Q: What does ML-DFT (PBEsol) give for Sr4GeBi (space group Pcc2)?
A: The formation energy is -0.65 eV/atom.

Q: What does ML-r2SCAN meta-GGA give for AlMoIr2 (space group P4/mmm)?
A: The formation energy is -0.63 eV/atom.

Task: estimate the ML-r2SCAN meta-GGA result for Sr2Rh7 (space group R-3m).
Answer: formation energy -0.16 eV/atom

Q: What does ML-r2SCAN+rVV10 give for Cs3Y2ScSe6 (space group C2/m)?
A: The formation energy is -1.99 eV/atom.

Task: estimate the ML-r2SCAN meta-GGA result for TiAl4O2N4 (space group P-1).
Answer: formation energy -2.06 eV/atom

Q: What does ML-r2SCAN meta-GGA give for BaS2O6F2 (space group P-3m1)?
A: The formation energy is -2.15 eV/atom.

Task: estimate the ML-r2SCAN meta-GGA result for GeSi7C8 (space group F-43m).
Answer: formation energy -0.20 eV/atom

Q: What does ML-r2SCAN meta-GGA give for Sc5Mg4Zr (space group P4/mmm)?
A: The formation energy is -0.03 eV/atom.